# Estimates from a network trained on simulations for known or invented materials (not calculations)

When the interface of PbZr₀.₅Ti₀.₅O₃ with SrSnO₃ on Sr₀.₅Pb₀.₅HfO₃(001) is calculated with an ML model of a dielectric-dependent hybrid + SOC (remark: this method failed a lab check), the electron barrier from the first layer into the second is -0.53 eV.
We ran ML-DFT-r2SCAN on trigonal Ni₈Zn(213̄1) (P3̄1m) and found that its surface energy is 2.14 J/m2.